Estimates for ideal, clean interfaces

## ε-TaN-structured TaN (10−11)–Na (110) interface
surrogate r²SCAN+rVV10 results
remark: this method has passed no lab check, and failed one on pairs that react
work of separation: 1.42 J/m²

## Te (10-10) [P3121]/K2PtS2 (011) [Immm] junction
surrogate r²SCAN+rVV10 results
work of separation: 0.38 J/m²

## Cu (100) [Fm-3m]/SrSn (111) [Cmcm] junction
surrogate r²SCAN+rVV10 results
work of separation: 1.83 J/m²

## Ti2GaC (0001) [P63/mmc]/NaMgF3 (001) [Pnma] junction
surrogate r²SCAN+rVV10 results
remark: this method failed a lab check: work of separation
work of separation: 1.23 J/m²

## InAs (110) [F-43m]/GaF3 (10-14) [R-3c] junction
surrogate r²SCAN+rVV10 results
work of separation: 0.75 J/m²

## Ag2SeO4 (001) [Fddd]/MgBr2 (0001) [P-3m1] junction
surrogate r²SCAN+rVV10 results
work of separation: 0.25 J/m²

## ThRh3 (100) [Pm-3m]/CsBr (110) [Pm-3m] junction
surrogate r²SCAN+rVV10 results
remark: this method failed a lab check: work of separation
work of separation: 0.78 J/m²

## ZnF2 (101) [P42/mnm]/LaGaO3 (110) [Pnma] junction
surrogate r²SCAN+rVV10 results
work of separation: 1.61 J/m²

## Nb3Sn (100) [Pm-3n]/Nb (110) [Im-3m] junction
surrogate r²SCAN+rVV10 results
work of separation: 3.99 J/m²

## Ti3SiC2 (0001) [P63/mmc]/La2BiO2 (103) [I4/mmm] junction
surrogate r²SCAN+rVV10 results
work of separation: 2.53 J/m²

## P4/nmm AgLaOS(001) on C2/c Ta2O5(100)
surrogate r²SCAN+rVV10 results
work of separation: 0.79 J/m²

## Im-3m Fe(110) on I41/amd ThCl4(001)
surrogate r²SCAN+rVV10 results
remark: this method failed a lab check: work of separation
work of separation: 0.79 J/m²

## NaI (100) [Fm-3m]/PbTiO3 (100) [Pm-3m] junction
surrogate r²SCAN+rVV10 results
work of separation: 0.44 J/m²

## Ag(111) on Y2SiO5(001) (X2 oxyorthosilicate structure)
surrogate r²SCAN+rVV10 results
remark: this method failed a lab check: a work of adhesion's change between two substrates
work of separation: 0.74 J/m²

## Pnma SrH2(001) on Pnma YCuS2(100)
surrogate r²SCAN+rVV10 results
work of separation: 1.05 J/m²

## SrMg2Sb2 (0001) [P-3m1]/SrHBr (001) [P4/nmm] junction
surrogate r²SCAN+rVV10 results
work of separation: 0.31 J/m²

## I4/mcm TlInTe2(110) on P4/nmm BaZrN2(001)
surrogate r²SCAN+rVV10 results
work of separation: 0.68 J/m²

## Fm-3m Ca(110) on P6322 Ni3N(0001)
surrogate r²SCAN+rVV10 results
work of separation: 3.21 J/m²

## MoO3 (100) [Pnma]/LiF (100) [Fm-3m] junction
surrogate r²SCAN+rVV10 results
work of separation: 0.15 J/m²

## I4/mcm Cr5B3(001) on P213 PtAl(100)
surrogate r²SCAN+rVV10 results
work of separation: 4.19 J/m²

## brookite-structured TiO2 (110)–Sb (0001) interface
surrogate r²SCAN+rVV10 results
remark: this method failed a lab check: a work of adhesion's change between two substrates
work of separation: 0.34 J/m²

## ZrSi2 (001) [Cmcm]/TiAl3 (001) [I4/mmm] junction
surrogate r²SCAN+rVV10 results
work of separation: 3.11 J/m²

## Hf (0001) [P63/mmc]/ThRh3 (100) [Pm-3m] junction
surrogate r²SCAN+rVV10 results
work of separation: 5.97 J/m²

## Bi(0001) on NaCl(110) (rock salt structure)
surrogate r²SCAN+rVV10 results
remark: this method failed a lab check: a work of adhesion's change between two substrates
work of separation: 0.25 J/m²